Approximate values from a learned model for materials that may not exist (not calculations):

CaYb(CN2)I2 (Cm)
functional: ML-r2SCAN with spin–orbit coupling
r²SCAN energy gap with spin-orbit interaction: 0.62 eV

Cs$_3$GeF$_7$ (P4/mbm)
functional: ML-r2SCAN with spin–orbit coupling
r²SCAN energy gap with spin-orbit interaction: 5.48 eV

C$_{20}$H$_{30}$Sb (C2)
functional: ML-r2SCAN with spin–orbit coupling
r²SCAN energy gap with spin-orbit interaction: 3.10 eV

CsAuThTe$_3$ (Cmcm)
functional: ML-r2SCAN with spin–orbit coupling
r²SCAN energy gap with spin-orbit interaction: 1.21 eV

C$_6$H$_8$B$_2$O$_4$ (P$\bar{1}$)
functional: ML-r2SCAN with spin–orbit coupling
r²SCAN energy gap with spin-orbit interaction: 3.38 eV

Cs2LiYF6 (Fm-3m)
functional: ML-r2SCAN with spin–orbit coupling
r²SCAN energy gap with spin-orbit interaction: 8.09 eV

KLiSrS$_2$ (P$\bar{1}$)
functional: ML-r2SCAN with spin–orbit coupling
r²SCAN energy gap with spin-orbit interaction: 3.58 eV

C$_8$H$_{18}$BrTlZr$_2$O$_4$ (Fdd2)
functional: ML-r2SCAN with spin–orbit coupling
r²SCAN energy gap with spin-orbit interaction: 3.77 eV

cesium sodium bismuth fluoride (Cs2NaBiF6) (R-3)
functional: ML-r2SCAN with spin–orbit coupling
r²SCAN energy gap with spin-orbit interaction: 4.63 eV

Cs2MoGa2 (Cmcm)
functional: ML-r2SCAN with spin–orbit coupling
r²SCAN energy gap with spin-orbit interaction: 0.29 eV

C14H10IN (Cc)
functional: ML-r2SCAN with spin–orbit coupling
r²SCAN energy gap with spin-orbit interaction: 2.82 eV

K2SrTeS (P21/m)
functional: ML-r2SCAN with spin–orbit coupling
r²SCAN energy gap with spin-orbit interaction: 2.47 eV